Machine-learning estimates, not calculations

estimated HSE06 hybrid DFT run on cubic CaF2, Ta-Ag pair (TaCa–AgCa) finished: binding energy of the complex for neutral defects (positive = bound) = 6.35 eV
surrogate HSE06 hybrid DFT run on ZnTe (F-43m, No. 216), vacancy-Sc pair (VTe–ScZn) finished: binding energy of the complex for Fermi level in the middle of the gap (positive = bound) = 0.51 eV
ML-HSE06 hybrid DFT run on zinc-blende ZnS (F-43m, No. 216), Sb interstitial migration, q=+2 finished: migration barrier = 0.91 eV
estimated HSE06 hybrid DFT run on monoclinic HfO2, Cu-W pair (Cu_i–W_Hf) finished: binding energy of the complex for Fermi level in the middle of the gap (positive = bound) = 0.16 eV
ML-estimated HSE06 hybrid DFT run on Ga2O3 (C2/m), Al migration by the interstitial mechanism, β-phase, charge +1 finished: migration barrier = 1.13 eV
estimated HSE06 hybrid DFT run on diamond cubic Si, Na-Cu pair (Na_i–Cu_i) finished: binding energy of the complex for neutral defects (positive = bound) = 0.37 eV
estimated HSE06 hybrid DFT run on cubic diamond (C), Si-B pair (SiC–BC) finished: binding energy of the complex for (B_C-Si_C)[0] formed from B_C[1-] + Si_C[0] + h⁺ (positive = bound) = 0.29 eV
ML-predicted HSE06 hybrid DFT run on α-quartz SiO2 (P3221), vacancy of O next to interstitial H finished: binding energy of the complex for (V_O-H_i)[0] formed from V_O[0] + H_i[0] (positive = bound) = 1.08 eV